# Learned estimates of DFT results for materials that may not exist (not simulated directly)

Fe₂CoB₂ (Immm) was studied in ML-r2SCAN, where its ħω_p equals 4.76 eV.
Within ML-r²SCAN+rVV10, a two-layer Ta₂MoS₆ slab (remark: this method failed a lab check) is found to have a work of adhesion (W_ad) of 0.368 J m-2.